Surrogate-model predictions

{"compound": "sapphire (Al2O3)", "system": "complex of an arsenic atom occupying an oxygen site and substitutional silicon on the aluminum sublattice", "method": "ML-estimated HSE06", "remark": "shallow levels aren't counted", "energy of the +4/+3 transition above the valence band top [eV]": 1.14}
{"compound": "monoclinic ZrO2", "system": "Fe_Zr-V_Zr complex", "method": "ML-estimated HSE06", "remark": "shallow levels aren't counted", "(-1/-2) level measured from the valence band maximum [eV]": 2.09}
{"compound": "InGaZnO4", "space_group": "P2/m", "system": "Sc in place of one Ga atom paired with W in place of one In atom, an ordered alloy", "method": "estimated HSE06", "remark": "shallow levels aren't counted", "+3/+2 level relative to the VBM [eV]": 2.03}
{"compound": "polar orthorhombic HfO2", "system": "extra, interstitial C atom next to interstitial H", "method": "surrogate HSE06", "remark": "shallow levels aren't counted", "(+1/-1) level measured from the valence band maximum [eV]": 3.37}